Predictions of a model fitted to DFT for known or invented materials.

When interstitial V in RbV5S8 [Cm] is calculated with ML-r2SCAN+rVV10 with HSE06 band edges (remark: further charges may be stable), the (+/0) defect level above the top of the valence band is 1.08 eV. We ran ML-hybrid DFT (HSE06) on interstitial Zr in Tb2Zr2O7 [Fd-3m] (remark: further charges may be stable; 4f levels left out) and found that its (+/0) defect level above the top of the valence band is 4.30 eV. We ran ML-r2SCAN with HSE06 band edges on interstitial Cu in Ag4SiO4 [P42/n] (remark: further charges may be stable) and found that its (+/0) defect level above the top of the valence band is 1.69 eV. We ran ML-DD-RSH-CAM on Mn vacancy in Ti4Mn6SnPbO24 [Cmm2] (remark: further charges may be stable) and found that its (+/0) defect level above the top of the valence band is 1.20 eV. We ran ML-hybrid DFT (HSE06) on the hydrogen interstitial in In3GaN4 [Cm] (remark: further charges may be stable) and found that its (+/0) defect level above the top of the valence band is 0.97 eV. We ran ML-hybrid DFT (HSE06) on N on O's site in AgSO3F [P21] (remark: further charges may be stable) and found that its (+/0) defect level above the top of the valence band is 0.26 eV. When W on Nb's site in Mg2NbN3 [C2/m] is calculated with ML-hybrid DFT (HSE06) (remark: further charges may be stable), the (+/0) defect level above the top of the valence band is 1.75 eV. We ran ML-hybrid DFT (HSE06) on Pd on Zn's site in SrZnO2 [Pnma] (remark: further charges may be stable) and found that its (+/0) defect level above the top of the valence band is 1.33 eV. When interstitial Li in V2O3(SeO3)2 [P21/c] is calculated with ML-hybrid DFT (HSE06) (remark: further charges may be stable), the (+/0) defect level above the top of the valence band is 2.40 eV. We ran ML-DD-RSH-CAM on a substitutional sodium impurity at the zinc site in CdZnTe2 [I-42d] (remark: further charges may be stable) and found that its (+/0) defect level above the top of the valence band is 0.01 eV. We ran ML-hybrid DFT (HSE06) on a substitutional oxygen impurity at the arsenic site in CsPaAs2 [P63/mmc] (remark: further charges may be stable) and found that its (+/0) defect level above the top of the valence band is 1.19 eV. We ran ML-r2SCAN+rVV10 with HSE06 band edges on Sb on Ge's site in AgCuCdGeSe4 [I-4] (remark: further charges may be stable) and found that its (+/0) defect level above the top of the valence band is 0.65 eV.